Throughout this document, values are a machine-learned model's estimates of what the named functional would produce, not calculations or measurements. Some random noise has been added.

Next is one Cu atom in an interstitial position placed at the Ta3Sn-on-Si(111) interface (remark: an idealized interface), where ML-predicted r2SCAN puts the bulk-to-interface segregation energy at -1.5 eV.
Density functional theory with ML-predicted r2SCAN puts the interfacial segregation energy for substitutional Bi on the Si site at the plane of contact between amorphous Mg0.8Al0.2O1.1 and Si(001) (remark: an idealized interface; a learned potential made the glass) at about -0.73 eV.
The minimum segregation energy (interface minus semiconductor interior, at the most favourable site) that ML-predicted r2SCAN assigns to Sn at a site normally held by Si at the interface of HfZn2 on Si(110) (remark: an idealized interface) is -0.64 eV.
Estimated best-site segregation energy for In on the Si sublattice at the junction of Cu and SiGe(110) (remark: an idealized interface) (ML-predicted r2SCAN): -0.98 eV.
Note that the ML-predicted r2SCAN segregation energy (negative when the best interface site is more stable than a site inside the semiconductor) for substitutional In located at the Si(001)/amorphous Al2O3 boundary (remark: an idealized interface; a learned potential made the glass) is 0.00 eV.
For the dopant segregation energy of the B_Si substitutional defect at the NbIr/Si(110) interface (remark: an idealized interface), ML-predicted r2SCAN yields -0.26 eV.
For reference, the ML-predicted r2SCAN segregation energy (energy change on moving the dopant from inside the semiconductor to its most stable interface site) for the Al interstitial sitting between the HfGa3 film and the Si(110) surface (remark: an idealized interface) is -2.4 eV.
For the minimum segregation energy (interface minus semiconductor interior, at the most favourable site) of an extra Na atom between lattice sites at the boundary between Ge(110) and a film of Yb (fcc) (remark: an idealized interface), ML-predicted r2SCAN yields -1.7 eV.
ML-predicted r2SCAN puts the dopant segregation energy for an interface between TiSi2 and SiGe(110) containing an extra vanadium atom between lattice sites (remark: an idealized interface) at -1.80 eV.
Based on ML-predicted r2SCAN, the minimum segregation energy (interface minus semiconductor interior, at the most favourable site) for CoSi2 (fluorite type) on Si(111) with Zn at an interstitial site at the interface (remark: an idealized interface) is estimated at -0.5 eV.
Entry for the Fe interstitial in the interfacial region of IrGa (relaxed from COD 1523837)/Si(110) (remark: an idealized interface): ML-predicted r2SCAN solute segregation energy (energy with the dopant at its preferred interface site less that with it in the semiconductor) = -2.49 eV.
Note on vanadium at an interstitial site at the plane of contact between TiGe2 (C54) and Si(111) (remark: an idealized interface): dopant segregation energy (best interface site relative to the semiconductor interior, negative if the interface is preferred) with ML-predicted r2SCAN is about -2.0 eV.
Density functional theory with ML-predicted r2SCAN puts the dopant segregation energy (best interface site relative to the semiconductor interior, negative if the interface is preferred) for an interstitial Cl atom at the interface between Hf and Ge(110) (remark: an idealized interface) at -3.1 eV.
In the ML-predicted r2SCAN description of an extra vanadium atom between lattice sites at the buried interface of TaRh3-covered Si(110) (remark: an idealized interface), the best-site segregation energy (interface minus semiconductor interior) is -2.2 eV.
Method: ML-predicted r2SCAN; property: interface segregation energy (referenced to the dopant inside the semiconductor, negative if the best interface site attracts it); structure: the Al_Si substitutional defect sitting between the TiSb (relaxed from COD 1531830) film and the SiGe(001) surface (remark: an idealized interface); value: -1.5 eV.
The ML-predicted r2SCAN prediction for the solute segregation energy (energy with the dopant at its preferred interface site less that with it in the semiconductor) of an extra Li atom between lattice sites at the SiGe(001) face beneath a layer of In (remark: an idealized interface) is about -0.9 eV.
